Surrogate-model predictions

{"formula": "film of TaB2(10-11) on LiH(100)", "xc": "ML-r2SCAN+rVV10", "remark": "this method failed a lab check: work of separation", "work of separation [J m-2]": 1.36}
{"formula": "film of TmIn3(110) on InF3(01-12)", "xc": "ML-r2SCAN+rVV10", "remark": "this method failed a lab check: work of separation", "work of separation [J m-2]": 2.08}
{"formula": "TiSi-terminated Mn5Si3-type Ti5Si3(0001) with a La(001) overlayer", "xc": "ML-r2SCAN+rVV10", "remark": "this method has passed no lab check, and failed one on pairs that react", "work of separation [J m-2]": 2.57}
{"formula": "film of Cr2AlC(10-10) on Hf2Ge(101)", "xc": "ML-r2SCAN+rVV10", "work of separation [J m-2]": 2.57}
{"formula": "film of TaAs(101) on NbSe3(001)", "xc": "ML-r2SCAN+rVV10", "work of separation [J m-2]": 1.39}
{"formula": "film of TiAl3(001) on LaMg2(100)", "xc": "ML-r2SCAN+rVV10", "work of separation [J m-2]": 2.31}
{"formula": "film of Na(100) on ZrCl2(0001)", "xc": "ML-r2SCAN+rVV10", "remark": "this method failed a lab check: work of separation", "work of separation [J m-2]": 0.2}
{"formula": "film of IrGe(011) on RbF(100)", "xc": "ML-r2SCAN+rVV10", "remark": "this method failed a lab check: work of separation", "work of separation [J m-2]": 0.51}
{"formula": "film of ScB12(100) on Hf3Ge2(100)", "xc": "ML-r2SCAN+rVV10", "work of separation [J m-2]": 4.36}
{"formula": "film of MgAu(110) on YPd3(100)", "xc": "ML-r2SCAN+rVV10", "work of separation [J m-2]": 2.75}
{"formula": "film of LuIr2(100) on LaMg(100)", "xc": "ML-r2SCAN+rVV10", "work of separation [J m-2]": 3.27}
{"formula": "I4/mmm Ba2ZrO4(001) on I41/amd LuVO4(110)", "xc": "ML-r2SCAN+rVV10", "work of separation [J m-2]": 0.58}
{"formula": "Fm-3m Ca(110) on Fm-3m Co2MnSn(100)", "xc": "ML-r2SCAN+rVV10", "work of separation [J m-2]": 2.75}
{"formula": "film of LaPt2(111) on Al(100)", "xc": "ML-r2SCAN+rVV10", "work of separation [J m-2]": 2.83}
{"formula": "Pnma IrSi(010) on I41/a SrMoO4(101)", "xc": "ML-r2SCAN+rVV10", "remark": "this method failed a lab check: work of separation", "work of separation [J m-2]": 0.9}
{"formula": "film of TbZn(110) on Ga4GeO8(20-1)", "xc": "ML-r2SCAN+rVV10", "remark": "this method failed a lab check: work of separation", "work of separation [J m-2]": 1.49}